Zr₂Fe₃Ir₃PdRh₂ (Immm); ML-DFT-r2SCAN; elastic stiffness C33 313 GPa
Ba4Ca6Si10Pd5Rh5 (Pm); ML-DFT-r2SCAN; elastic stiffness C33 98 GPa
Y₈AsSe₃Te₃ (R3̄m); ML-DFT-r2SCAN; elastic stiffness C33 102 GPa
Zn14FeNi21Bi14W8 (Pm); ML-DFT-r2SCAN; elastic stiffness C33 172 GPa